ML estimates for possibly hypothetical materials (not first-principles results)

Within ML-r²SCAN, a neutral P vacancy in NaMg2P3 [Imm2] (P-rich) is found to have a formation energy of 1.49 eV.
A neutral O-site vacancy in FeRe2O8 [P-3m1] (O-rich growth conditions) was studied in ML-r²SCAN, where its formation energy equals 4.13 eV.
Within ML-r²SCAN, a neutral In vacancy in SrPtIn4 [Pmma] (In-rich) is found to have a formation energy of 0.83 eV.
Within ML-HSE06+D3, a neutral S vacancy in BiS2 [C2/m] (S-rich) is found to have a formation energy of 0.63 eV.
A neutral Be-site vacancy in KBeAcF6 [P2_1/m] (Be-rich growth conditions) was studied in ML-r²SCAN, where its formation energy equals 11.85 eV.
Within ML-r²SCAN, a neutral S-site vacancy in RbMg2InS4 [Pmn2_1] (S-rich growth conditions) is found to have a formation energy of 2.82 eV.
Within ML-r2SCAN+rVV10, a neutral Se-site vacancy in BiCdAsSe [P3m1] (Se-rich growth conditions) is found to have a formation energy of 2.29 eV.
Within ML-r²SCAN, a neutral Mo-site vacancy in V7Ga3Mo2Ir6 [Pm-3m] (Mo-rich growth conditions) is found to have a formation energy of 2.05 eV.
Within ML-r²SCAN, a neutral C vacancy in ScMnC [C2/m] (C-rich) is found to have a formation energy of 1.45 eV.
A neutral Sn-site vacancy in YZnSn2 [P4/nmm] (Sn-rich growth conditions) was studied in ML-r²SCAN, where its formation energy equals 0.97 eV.
A neutral N-site vacancy in CaLa3N4 [Pm-3m] (N-rich growth conditions) was studied in ML-r²SCAN, where its formation energy equals -0.63 eV.
Within ML-r²SCAN, a neutral S-site vacancy in Rb3GeS [R-3m] (S-rich growth conditions) is found to have a formation energy of 4.44 eV.